| formula | functional | remark | electron barrier [eV] |
|---|---|---|---|
| Im-3m Ta(100) on P63/mmc MoTe2(0001) | ML-r2SCAN+rVV10 with HSE06 band edges | this method failed a lab check | 0.4 |